Properties predicted by machine learning for possibly hypothetical materials.

[ML-r2SCAN] Ba5Pd4Sn in P4/nmm: ν = 0.33